Surrogate-model predictions

compound & method & remark & interfacial work of separation [J/m²] \\
\hline
sodium(110) in contact with Ti-terminated 211 MAX-structured Ti$_2$AlN(0001) & estimated r²SCAN+rVV10 & this method has passed no lab check, and failed one on pairs that react & 1.6 \\
Pm$\bar{3}$m lanthanum hexaboride (111)/Immm Ti$_3$B$_4$(001) & estimated r²SCAN+rVV10 & - & 2.5 \\
Pm-3m K3AuO(100) on I23 Bi12GeO20(100) & estimated r²SCAN+rVV10 & - & 0.9 \\
Rh(001) on TaN(10−11) (ε-TaN structure) & estimated r²SCAN+rVV10 & this method has passed no lab check, and failed one on pairs that react & 4.2 \\
I4/mmm VNi$_3$(001)/Fd$\bar{3}$m germanium(111) & estimated r²SCAN+rVV10 & this method failed a lab check: work of separation & 3.2 \\
Pmc2$_1$ ScAlN$_2$(010) [wurtzite (10-10)]/I4/mmm Ca$_4$As$_2$O(001) & estimated r²SCAN+rVV10 & - & 1.2 \\
I4/mmm Gd$_2$BiO$_2$(001)/Pm$\bar{3}$m HoTl(111) & estimated r²SCAN+rVV10 & - & 2.3 \\
Pm$\bar{3}$m TmMg(100)/Fm$\bar{3}$m scandium monoselenide (100) & estimated r²SCAN+rVV10 & - & 1.9 \\
Pnma TlF3(010) on P-4m2 CdZnTe2(112) [zincblende (110)] & estimated r²SCAN+rVV10 & - & 0.9 \\
Pm$\bar{3}$m Ti$_3$AlC(111)/P6$_3$/mmc sodium arsenide (10$\bar{1}$0) & estimated r²SCAN+rVV10 & this method failed a lab check: work of separation & 1.3 \\
P63/mmc Ru(10-11) on P-3m1 BaMg2Bi2(0001) & estimated r²SCAN+rVV10 & this method failed a lab check: work of separation & 2.3 \\
P6$_3$/mmc terbium(10$\bar{1}$0)/Fm$\bar{3}$m rubidium hydride (100) & estimated r²SCAN+rVV10 & this method failed a lab check: work of separation & 0.6 \\
Cmcm niobium monoboride (001)/I4/mmm lanthanum oxytelluride (101) & estimated r²SCAN+rVV10 & this method failed a lab check: work of separation & 1.4 \\
P-3m1 Tm2O2S(0001) on I4/mmm Sr2ZnN2(001) & estimated r²SCAN+rVV10 & - & 1 \\
F$\bar{4}$3m zinc telluride (100)/I4$_1$/a strontium molybdate (001) & estimated r²SCAN+rVV10 & - & 0.4 \\
P$\bar{3}$m1 tantalum hemicarbide (10$\bar{1}$0)/P4$_2$/mnm tin dioxide (100) & estimated r²SCAN+rVV10 & this method failed a lab check: work of separation & 5.5 \\
Pm$\bar{3}$m TiTc(100)/P6/mmm YGa$_2$(10$\bar{1}$1) & estimated r²SCAN+rVV10 & - & 3.4 \\
Pnma iridium monosilicide (010)/Fd$\bar{3}$m ZrMo$_2$(111) & estimated r²SCAN+rVV10 & - & 4.9 \\
Pm$\bar{3}$n Mo$_3$Ge(100)/Cmcm chromium monoboride (111) & estimated r²SCAN+rVV10 & - & 4 \\
P21/c Ca3WO6(10-1) on Pnma Sb2Se3(100) & estimated r²SCAN+rVV10 & - & 0.4 \\
P6$_3$/mmc Mo$_2$GaC(0001)/P6$_3$/mmc titanium(10$\bar{1}$1) & estimated r²SCAN+rVV10 & - & 5.6 \\
Pm$\bar{3}$m HoRh(110)/Fd$\bar{3}$m SrPd$_2$(110) & estimated r²SCAN+rVV10 & - & 2.6 \\
Fm-3m Cu(111) on Pm-3m TiRe(100) & estimated r²SCAN+rVV10 & - & 4 \\
Fm-3m InTe(111) on R-3m Bi(0001) & estimated r²SCAN+rVV10 & - & 0.7 \\